Estimates, from a fitted model

# ML-estimated E_g [eV]
La0.99Gd0.01BO3 is 6.42
Ba3FeAs3 (space group No. 176) is 0.34
Ni0.481Al2.514O3.98S0.02 (space group No. 227) is 4.62
NaMgAl2Sb2P is 1.17
Al0.88Ga0.12N is 5.58
YTlTe2 is 1.03
Be2AgGaS4 (space group I-42m) is 3.51
Zn0.72Cd0.28S is 3.14
OI4 is 1.18
Sr3B1.7Tl0.3N4 is 2.84
FeTeS2F is 1.36
MnPS2.3Se0.7 is 2.78
K2Pb0.2Ba0.8S2O8 is 5.66
Fe2O2.7S0.3 is 1.63
LiAl2CuS4 (space group No. 122) is 3.76
Li0.3Na0.7AsSe2 is 1.70
As0.87P0.13 (space group No. 64) is 0.22
RbTlS2 (space group No. 166) is 2.23
SrCdGeSe4 (space group No. 40) is 2.48
Ga1.98Cu0.02S2.95 is 2.88
Cs0.06K2.94NdI6 is 3.48
YTl3CdS2F4 is 2.47
In0.6Ga1.4Se3 (space group Cc) is 2.20
K2Hg2Se3 is 1.90
LiV4Ag11O16 is 2.09
P0.18Pb0.82S is 1.63
K0.1Tl0.9SbSe2 is 1.02
K1.9Tl0.1PtCl6 is 2.07
Nb0.92Ru0.08O0.89N (space group No. 14) is 1.65
ErHfBiO5 (space group No. 61) is 3.10
InAl(NaS2)2 (space group No. 122) is 3.46
MnSeTe is 0.97